Surrogate-model predictions

According to ML-estimated HSE06 hybrid DFT, Te on Ge's site next to interstitial H in diamond-cubic Ge (Fd-3m) has a pair binding energy (energy released on pairing) for neutral pair from neutral constituents of 1.82 eV.
According to estimated HSE06 hybrid DFT, an oxygen–chromium defect pair (O_{Si}–Cr_{i}) in zincblende SiC has a pair binding energy (energy released on pairing) for neutral pair from neutral constituents of 2.19 eV.
At the ML-predicted HSE06 hybrid DFT level, a magnesium–nickel defect pair (Mg_{Y}–Ni_{Y}) in bixbyite Y2O3 shows a pair binding energy (energy released on pairing) for neutral pair from neutral constituents of 0.8 eV.
According to ML-predicted HSE06 hybrid DFT, an iodine–tellurium defect pair (I_{O}–Te_{O}) in alpha-quartz SiO2 (P3_221) has a pair binding energy (energy released on pairing) for (I_{O}–Te_{O}) (q = 0) from I_{O} (q = 0) + Te_{O} (q = 0) of 0.73 eV.
According to ML-HSE06 hybrid DFT, a vacancy–oxygen defect pair (V_{Al}–O_{i}) in alpha-Al2O3 (R-3c) has a pair binding energy (energy released on pairing) for (V_{Al}–O_{i}) (q = -3) from V_{Al} (q = -3) + O_{i} (q = 0) of 0.81 eV.
At the surrogate HSE06 hybrid DFT level, an aluminum–vacancy defect pair (Al_{Zr}–V_{Zr}) in monoclinic ZrO2 shows a pair binding energy (energy released on pairing) for E_F at midgap of 0.08 eV.
At the surrogate HSE06 hybrid DFT level, a potassium–scandium defect pair (K_{Al}–Sc_{Al}) in AlN shows a pair binding energy (energy released on pairing) for E_F at the CBM of 0.05 eV.
According to estimated HSE06 hybrid DFT, an arsenic–potassium defect pair (As_{O}–K_{i}) in monoclinic HfO2 has a pair binding energy (energy released on pairing) for (As_{O}–K_{i}) (q = 0) from As_{O} (q = -1) + K_{i} (q = +1) of 0.52 eV.
At the ML-estimated HSE06 hybrid DFT level, Ge on C's site next to interstitial Cr in C (Fd-3m) shows a pair binding energy (energy released on pairing) for E_F at the VBM of 0.4 eV.
At the ML-estimated HSE06 hybrid DFT level, a copper–manganese defect pair (Cu_{i}–Mn_{i}) in Si shows a pair binding energy (energy released on pairing) for (Cu_{i}–Mn_{i}) (q = 0) from Cu_{i} (q = 0) + Mn_{i} (q = 0) of 0.87 eV.
At the ML-HSE06 hybrid DFT level, a lithium–sodium defect pair (Li_{Ga}–Na_{Ga}) in GaN shows a pair binding energy (energy released on pairing) for (Li_{Ga}–Na_{Ga}) (q = -1) from Li_{Ga} (q = -1) + Na_{Ga} (q = 0) of 1.32 eV.
According to surrogate HSE06 hybrid DFT, a carbon–carbon defect pair (C_{Si}–C_{Si}) in β-Si3N4 has a pair binding energy (energy released on pairing) for E_F at the CBM of -1.16 eV.
According to ML-estimated HSE06 hybrid DFT, a copper–manganese defect pair (Cu_{i}–Mn_{i}) in ZnO has a pair binding energy (energy released on pairing) for (Cu_{i}–Mn_{i}) (q = +4) from Cu_{i} (q = +2) + Mn_{i} (q = +2) of -1.18 eV.
At the surrogate HSE06 hybrid DFT level, a barium–phosphorus defect pair (Ba_{Cd}–P_{Te}) in CdTe shows a pair binding energy (energy released on pairing) for (Ba_{Cd}–P_{Te}) (q = -1) from Ba_{Cd} (q = 0) + P_{Te} (q = -1) of 0.35 eV.
According to ML-predicted HSE06 hybrid DFT, a carbon–vacancy defect pair (C_{Ti}–V_{Ti}) in rutile TiO2 has a pair binding energy (energy released on pairing) for neutral pair from neutral constituents of 0.69 eV.
According to ML-predicted HSE06 hybrid DFT, C on O's site next to S on O's site in hexagonal La2O3 (P-3m1) has a pair binding energy (energy released on pairing) for (C_{O}–S_{O}) (q = +6) from C_{O} (q = +6) + S_{O} (q = 0) of 1.38 eV.
At the surrogate HSE06 hybrid DFT level, a beryllium–fluorine defect pair (Be_{In}–F_{O}) in bixbyite In2O3 (Ia-3) shows a pair binding energy (energy released on pairing) for Fermi level at the host's own trapped hole's level of -0.24 eV.
According to surrogate HSE06 hybrid DFT, a magnesium–nitrogen defect pair (Mg_{Ga}–N_{i}) in GaAs has a pair binding energy (energy released on pairing) for neutral pair from neutral constituents of 1.08 eV.
According to estimated HSE06 hybrid DFT, a boron–tungsten defect pair (B_{Si}–W_{Si}) in sinoite (Si2N2O) has a pair binding energy (energy released on pairing) for (B_{Si}–W_{Si}) (q = -2) from B_{Si} (q = -1) + W_{Si} (q = -1) of -0.28 eV.
At the ML-predicted HSE06 hybrid DFT level, a zirconium–fluorine defect pair (Zr_{Ga}–F_{i}) in monoclinic Ga2O3 shows a pair binding energy (energy released on pairing) for E_F at midgap of 1.01 eV.
According to ML-estimated HSE06 hybrid DFT, a fluorine–copper defect pair (F_{O}–Cu_{i}) in rutile SnO2 (P4_2/mnm) has a pair binding energy (energy released on pairing) for neutral pair from neutral constituents of -0.11 eV.
According to ML-predicted HSE06 hybrid DFT, a zirconium–vacancy defect pair (Zr_{B}–V_{B}) in zincblende BN has a pair binding energy (energy released on pairing) for neutral pair from neutral constituents of 5.62 eV.
At the ML-predicted HSE06 hybrid DFT level, a potassium–manganese defect pair (K_{Hf}–Mn_{Zr}) in ordered Hf0.5Zr0.5O2 (Pc) (an ordered alloy) shows a pair binding energy (energy released on pairing) for neutral pair from neutral constituents of 1.12 eV.
According to ML-HSE06 hybrid DFT, a niobium–phosphorus defect pair (Nb_{Ga}–P_{Ga}) in CuAu-I ordered In0.5Ga0.5As (an ordered alloy) has a pair binding energy (energy released on pairing) for E_F at midgap of 0.07 eV.